Machine-learning estimates, not calculations

2H-WSe2 (space group P63/mmc), O on Se's site next to interstitial Be by estimated DFT-HSE06 (remark: shallow levels aren't counted) → (+1/+2) level relative to the valence band maximum 0.89 eV
alpha-aluminum(III) oxide, iron–germanium complex (Fe<sub>Al</sub>–Ge<sub>Al</sub>) by ML-estimated DFT-HSE06 (remark: shallow levels aren't counted) → (+1/+2) level relative to the valence band maximum 0.65 eV
alpha-quartz silicon(IV) oxide, potassium–lithium complex (K<sub>Si</sub>–Li<sub>i</sub>) by surrogate DFT-HSE06 (remark: shallow levels aren't counted) → (+1/+2) level relative to the valence band maximum 0.33 eV
monoclinic zirconium(IV) oxide, copper–beryllium complex (Cu<sub>Zr</sub>–Be<sub>i</sub>) by surrogate DFT-HSE06 (remark: shallow levels aren't counted) → (0/+1) level relative to the valence band maximum 1.4 eV
ordered Hf<sub>0.5</sub>Zr<sub>0.5</sub>O<sub>2</sub> (space group Pc, no. 7), titanium–iron complex (Ti<sub>Hf</sub>–Fe<sub>i</sub>), atomically ordered alloy by ML-predicted DFT-HSE06 (remark: shallow levels aren't counted) → (0/+1) level relative to the valence band maximum 3.37 eV
zincblende aluminium arsenide (space group F-43m, no. 216), oxygen–zinc complex (O<sub>As</sub>–Zn<sub>Al</sub>) by ML-predicted DFT-HSE06 (remark: shallow levels aren't counted) → (−2/0) level relative to the valence band maximum 1.87 eV
β-carborundum, phosphorus–vacancy complex (P<sub>C</sub>–V<sub>Si</sub>) by ML-estimated DFT-HSE06 (remark: shallow levels aren't counted) → (0/+1) level relative to the valence band maximum 0.46 eV
wurtzite gallium mononitride (space group P6<sub>3</sub>mc, no. 186), tin–lithium complex (Sn<sub>Ga</sub>–Li<sub>i</sub>) by ML-DFT-HSE06 (remark: shallow levels aren't counted) → (0/+2) level relative to the valence band maximum 3.04 eV
rutile GeO2 (space group P42/mnm), Si on Ge's site next to Sr on Ge's site by ML-DFT-HSE06 (remark: shallow levels aren't counted) → (0/+1) level relative to the valence band maximum 0.51 eV
cubic diamond (carbon), nitrogen–chromium complex (N<sub>C</sub>–Cr<sub>i</sub>) by surrogate DFT-HSE06 (remark: shallow levels aren't counted) → (+1/+2) level relative to the valence band maximum 0.72 eV
periclase (magnesium monoxide), zirconium–fluorine complex (Zr<sub>Mg</sub>–F<sub>i</sub>) by ML-DFT-HSE06 (remark: shallow levels aren't counted) → (0/+1) level relative to the valence band maximum 5.07 eV
ferroelectric orthorhombic hafnium(IV) oxide, silicon–carbon complex (Si<sub>Hf</sub>–C<sub>i</sub>) by ML-predicted DFT-HSE06 (remark: shallow levels aren't counted) → (+2/+4) level relative to the valence band maximum 2.88 eV